Surrogate-model predictions

Pbcn W2C(111) on P4/mmm K2PdCl4(001) was studied in estimated r2SCAN+rVV10 (remark: this method failed a lab check: work of separation), where its work of separation per unit area equals 1.88 J/m².